Approximate values from a learned model for materials that may not exist (not simulated directly).

## Cs7Au5H2 in Immm
ML-r2SCAN meta-GGA results
shear modulus μ: 5.3 GPa

## Ru2Si/c-BN (110) contact
ML-r2SCAN meta-GGA results
interface energy E_int: 3.84 J m⁻²

## Hf3TiNiN3 in P-3m1
ML-DFT (PBEsol) results
shear modulus μ: 120 GPa

## 1L-BiOBr in contact with Ti (0001)
ML-r2SCAN+rVV10 with HSE06 band edges results
remark: this method failed a lab check
electron Schottky barrier: -0.28 eV

## Zr2Ti5Ga2C3 in I-43m
ML-r2SCAN, quasi-harmonic to first order results
mean linear thermal expansion coefficient at 300 K from r2SCAN: 6.7 10⁻⁶/K

## tetragonal Pd4Se (110)/triclinic Nb2Se9 (010) contact
ML-r2SCAN+rVV10 with HSE06 band edges results
remark: this method failed a lab check
electron Schottky barrier: 0.84 eV

## a-Mg0.51Sr0.35Y0.14Ox
ML-r2SCAN meta-GGA results
remark: a learned potential made the glass
formation energy per atom: -2.88 eV atom⁻¹

## a-Zr0.64Hf0.19La0.17Ox
ML-r2SCAN+rVV10 results
remark: a learned potential made the glass
elastic modulus (E): 127 GPa

## hafnium metal in P6_3/mmc, dilute limit of Te doping
ML-r2SCAN meta-GGA results
enthalpy of dissolution of the solute from its elemental form: -0.29 eV

## hexagonal Ru (10-10)/half-Heusler ZrCoBi (110) contact
ML-r2SCAN+rVV10 with HSE06 band edges results
remark: this method failed a lab check
electron Schottky barrier: 0.52 eV

## 1L-GeSe in contact with AuIn2 (111)
ML-r2SCAN+rVV10 with HSE06 band edges results
remark: this method failed a lab check
electron Schottky barrier: 0.81 eV

## K4Sc2Si2Se6S3 in P2_1/c
ML-HSE06 hybrid DFT results
predicted bandgap energy: 2.87 eV

## a-Zn0.46Sn0.44W0.1Ox
ML-r2SCAN with HSE06's shift results
remark: a learned potential made the glass; this method failed a lab check
predicted Tauc band gap: 2.91 eV

## K2RaOsO5 in Immm
ML-r2SCAN meta-GGA results
predicted bandgap energy: 0.16 eV

## Zn3Sn in Cmcm
ML-r2SCAN meta-GGA results
average linear thermal expansion coefficient at 300 K: 24.8 10⁻⁶/K

## Ir(001) on Ga2O3(100) (β-gallia structure)
ML-r2SCAN+rVV10 results
remark: this method failed a lab check
work of interfacial separation per unit area: 1.15 J m⁻²